Surrogate-model predictions for known or invented materials (not first-principles results):

amorphous germanium indium tungsten tin oxide (In/(Ge+In+W+Sn) = 0.27, W/(Ge+In+W+Sn) = 0.14, Sn/(Ge+In+W+Sn) = 0.03) was studied in ML-r2SCAN+rVV10 (remark: a learned potential made the glass), where its modulus of elasticity in tension equals 64 GPa.